# Predictions of a model fitted to DFT for materials that may not exist (not first-principles results)

Task: estimate the ML-r²SCAN+rVV10 result for Ba2Hg3Bi2 in C2/m.
Answer: Poisson ratio 0.313

Q: What does ML-r²SCAN+rVV10 give for CdMg3Te2SeS in P1?
A: The Poisson ratio is 0.343.

Task: estimate the ML-r²SCAN+rVV10 result for ZnSc2F8 in Fm-3m.
Answer: Poisson ratio 0.321

Q: What does ML-r²SCAN give for Co2GeIn in P4/mmm?
A: The Poisson ratio is 0.335.

Q: What does ML-r²SCAN give for Ti6BAs2 in P-62m?
A: The Poisson ratio is 0.228.

Q: What does ML-r²SCAN give for Hf2TlN3 in P2_1/m?
A: The Poisson ratio is 0.294.

Q: What does ML-r²SCAN give for Al3Pt2Co in P4/mmm?
A: The Poisson ratio is 0.337.

Task: estimate the ML-r²SCAN result for LaSr2CaIn4 in R-3m.
Answer: Poisson ratio 0.272

Q: What does ML-r²SCAN give for Ru9Cu6Fe5 in C2/m?
A: The Poisson ratio is 0.310.

Q: What does ML-r²SCAN give for YNiAlSi2 in I-4m2?
A: The Poisson ratio is 0.271.

Q: What does ML-r²SCAN give for Ba15SrCu5Sb9 in R3m?
A: The Poisson ratio is 0.253.

Task: estimate the ML-r²SCAN result for In2PdZr in Cm.
Answer: Poisson ratio 0.334

Task: estimate the ML-r²SCAN result for LiYSrSe2O in Cmcm.
Answer: Poisson ratio 0.234

Task: estimate the ML-r²SCAN result for Zn13V12La4Ge9 in P-31m.
Answer: Poisson ratio 0.225

Task: estimate the ML-r²SCAN result for La5Al in Cmcm.
Answer: Poisson ratio 0.266

Q: What does ML-r²SCAN give for ScCuBN in P4/nmm?
A: The Poisson ratio is 0.258.